# Output of a DFT surrogate for possibly hypothetical materials (not simulated directly)

* a-Si$_{13.4}$B$_{9.8}$Al$_{9}$K$_{8.6}$O$_{59.3}$: ML-DFT (r2SCAN) (remark: a learned potential made the glass) static dielectric constant 5.31
* amorphous In19Ge15Se66: ML-DFT (r2SCAN) (remark: a learned potential made the glass) static dielectric constant 13.0
* a-La$_{37.6}$Si$_{4.6}$O$_{42.2}$N$_{15.6}$: ML-DFT (r2SCAN) (remark: a learned potential made the glass) static dielectric constant 27.1
* a-Hf$_{25.1}$Ta$_{7.1}$O$_{67.8}$: ML-DFT (r2SCAN) (remark: a learned potential made the glass) static dielectric constant 19.3